Values estimated by a neural network for real and hypothetical materials (not first-principles results).

Calculations on a neutral Se vacancy (V_Se) in Al₂Se₃ (P2₁/m, monoclinic) (Se-rich) with ML-r²SCAN+D4 yield an E_form of 2.54 eV.